InAsP (68.75% P)/CdSe, (001) orientation, at the in-plane lattice constant of GaSb by ML-HSE06+SOC (remark: this method failed a lab check) => electron barrier from the first layer into the second 0.00 eV
GaP/GaAsSb (18.75% Sb), (001) orientation, at the in-plane lattice constant of GaAs by ML-HSE06+SOC (remark: this method failed a lab check) => electron barrier from the first layer into the second -0.02 eV
AlGaAs (81.25% Al)/ZnMgS (6.25% Zn), (001) orientation, at the in-plane lattice constant of Zn0.375Mg0.625S by ML-HSE06+SOC (remark: this method failed a lab check) => electron barrier from the first layer into the second 0.18 eV
GaPSb (37.5% Sb)/SiGe (96.875% Ge), (110) orientation, at the in-plane lattice constant of GaAs0.625P0.375 by ML-HSE06+SOC (remark: this method failed a lab check) => electron barrier from the first layer into the second -0.15 eV
AlPSb (93.75% Sb)/AlSb, (001) orientation, at the in-plane lattice constant of ZnTe by ML-HSE06+SOC (remark: this method failed a lab check) => electron barrier from the first layer into the second 0.02 eV
Si/AlGaAs (62.5% Al), (001) orientation, at the in-plane lattice constant of In0.25Ga0.75As by ML-HSE06+SOC (remark: this method failed a lab check) => electron barrier from the first layer into the second 0.85 eV
InGaAs (81.25% In)/In0.6875Ga0.3125As0.8125P0.1875, (001) orientation, at the in-plane lattice constant of In0.875Al0.125As by ML-HSE06+SOC (remark: this method failed a lab check) => electron barrier from the first layer into the second 0.10 eV
GaP/In0.5Al0.5As0.25P0.75, (001) orientation, at the in-plane lattice constant of In0.625Al0.375As by ML-HSE06+SOC (remark: this method failed a lab check) => electron barrier from the first layer into the second 0.41 eV
InGaAs (56.25% In)/In0.1875Al0.5625Ga0.25As, (001) orientation, at the in-plane lattice constant of In0.125Ga0.875As by ML-HSE06+SOC (remark: this method failed a lab check) => electron barrier from the first layer into the second 0.74 eV
Si0.40625Ge0.5Sn0.09375/Si0.75Ge0.21875Sn0.03125, (001) orientation, at the in-plane lattice constant of Si0.75Ge0.25 by ML-HSE06+SOC (remark: this method failed a lab check) => electron barrier from the first layer into the second -0.10 eV
Si0.1875Ge0.78125Sn0.03125/Al0.0625Ga0.9375As0.8125P0.1875, (001) orientation, at the in-plane lattice constant of GaAs by ML-HSE06+SOC (remark: this method failed a lab check) => electron barrier from the first layer into the second 0.09 eV
InAs/In0.4375Ga0.5625As0.125Sb0.875 on AlSb(001) by ML-HSE06+SOC (remark: this method failed a lab check) => electron barrier from the first layer into the second 0.62 eV